{"formula": "a-Nb2O5–SiO2 (39.9 mol% Nb2O5, 60.1 mol% SiO2)", "xc": "ML-r²SCAN+rVV10", "remark": "a learned potential made the glass", "ΔE_form [eV/atom]": -2.9}
{"formula": "amorphous La40Ta35Hf25 oxide", "xc": "ML-r²SCAN+rVV10", "remark": "a learned potential made the glass", "ΔE_form [eV/atom]": -3.5}
{"formula": "amorphous Si68C13H16N3 at 2.350 g/cm³", "xc": "ML-r²SCAN+rVV10", "remark": "a learned potential made the glass", "ΔE_form [eV/atom]": 0.2}
{"formula": "a-Al2O3-WO3 (molar ratio 72.4:27.6)", "xc": "ML-r²SCAN+rVV10", "remark": "a learned potential made the glass", "ΔE_form [eV/atom]": -3.0}